Surrogate-model predictions

ML-estimated HSE06 predicts that a defect pair of a B atom occupying a C lattice site and a Sn atom occupying a C lattice site in beta-carborundum (remark: shallow levels aren't counted) has a transition level ε(+/0) measured from the VBM of 1.05 eV.